Fe73Zr4B23 glass (at.%) by ML-r²SCAN (remark: a learned potential made the glass) -> energy of formation 0.00 eV/atom